These calculated values have been blurred a little, so none is exact.

We report the approximate PBE0 Eb (Li_Zn^× + Zn_Ga^× -> (Li_Zn–Zn_Ga)^×, isolated defects minus complex) for a pair made of a lithium-on-zinc substitution and a zinc antisite on the gallium site (Li_Zn–Zn_Ga) in IGZO (InGaZnO4) (#10, atomically ordered alloy) as about -0.3 eV.
We report the approximate HSE06+SOC valence-band offset (In0.875Ga0.125As0.375Sb0.625 minus InAs0.5Sb0.5) for the interface of In0.875Ga0.125As0.375Sb0.625 with InSb0.5As0.5 on InP0.3125Sb0.6875(001) (remark: a layer has next to no gap) as about 0.1 eV.
The approximate r²SCAN+rVV10 with HSE06 band edges conduction-band offset (Si minus CdSe) for Si(100) [Fd-3m] deposited on CdSe(100) [F-43m] is about 0.3 eV.
Method: approximate HSE06; property: charge-state transition level (+1/0) under the CBM; structure: a sulfur substitutional (S_Ge) in α-germanium; value: about 0.6 eV.
Q: What is the approximate PBE0 charge-state transition level (-3/-5) referenced to the VBM for a pair made of a hafnium-on-silicon substitution and a phosphorus-on-silicon substitution (Hf_Si–P_Si) in β-silicon nitride (#176) (remark: some electrons of Hf_Si–P_Si(-5) may be the host's own; Hf_Si–P_Si(-5) may not be converged)? A: 5.51 eV.
